Estimates for ideal, clean interfaces

Crystal & Theory & Work of separation [J/m²] \\
\hline
PmPo(100) on top of hexagonal NbN(10$\bar{1}$2) & ML-estimated r2SCAN+rVV10 & 2.29 \\